Output of a DFT surrogate for known or invented materials (not calculations).

| Crystal | Space group | System | Functional | Remark | Result |
|---|---|---|---|---|---|
| Ba2O12Pt3Sr4 | P21/c | - | ML-DFT-r2SCAN | - | optical permittivity ε_opt 4.86 |
| As2O8PbTl2 | I41/amd | - | ML-DFT-HSE06 | - | optical permittivity ε_opt 3.75 |
| MoN(10−10) (δ-MoN type) covered by Ga(010) | - | - | ML-r2SCAN+rVV10 | this method failed a lab check | separation work 1.80 J/m2 |
| Ir3Os on amorphous ZrO2 | - | - | ML-DFT-r2SCAN | a learned potential made the glass | unrelaxed W_sep 2.03 J/m2 |
| Ca7Pd4Sn13 | P4/m | (131) surface | ML-DFT-r2SCAN | - | E_vac − EF 3.77 eV |
| Ge2Sn3 | R-3m | - | ML-DFT-r2SCAN | - | bulk resistivity at room temperature 18.0 μΩ·cm |
| interface between crystalline TaVC2 and Al2O3, with 4.5 interfacial O atoms per nm² | - | - | ML-DFT-r2SCAN | a learned potential made the glass; this method failed a lab check | effective work function (EWF) 4.08 eV |
| Bi3Cu3InMo3Os2 | P4/mmm | - | ML-DFT-r2SCAN | - | formation energy from the elements 0.15 eV/atom |
| orthorhombic SrSnO3(010) covered by half-Heusler LiZnP(110) | - | - | ML-r2SCAN+rVV10 with HSE06 band edges | - | band offset VBM(LiZnP) − VBM(SrSnO3) 2.96 eV |
| LiGaO2(100) (β-NaFeO2 type) covered by AgMg(110) | - | - | ML-r2SCAN+rVV10 with HSE06 band edges | - | n-type Schottky barrier 1.23 eV |
| amorphous niobium titanium oxide (Ti/(Nb+Ti) = 0.17) | - | - | ML-r2SCAN with HSE06's shift | a learned potential made the glass; this method failed a lab check | estimated Tauc gap energy ET 4.12 eV |
| strontium dicarbide | I4/mmm | - | ML-DFT-r2SCAN | - | optical permittivity ε_opt 3.36 |